Learned estimates of DFT results for materials that may not exist (not simulated directly).

Compound  Symmetry  Functional  Energy of the lowest plasmon mode [eV]
Ca6CuPt5  #65  ML-r2SCAN  10.7
SnNi4Ga  #12  ML-r2SCAN  16.5
Nb2Cu2Al  Cmmm  ML-r2SCAN  17.4
CaAg6Si2  #123  ML-r2SCAN  10.6